Values estimated by a neural network for materials that may not exist (not calculations)

compound	space group	method	refractive index at a wavelength of 589 nm
PtSc6O12	R-3	ML-r2SCAN+U shifted to the HSE06 gap	1.9
Na2USnTe4	P2/m	ML-r2SCAN+rVV10 shifted to the HSE06 gap	3.4
C12H11BrN2O	P-1	ML-r2SCAN+rVV10 shifted to the HSE06 gap	1.9
Sc4Te3Se3	Cm	ML-r2SCAN+rVV10 shifted to the HSE06 gap	4.0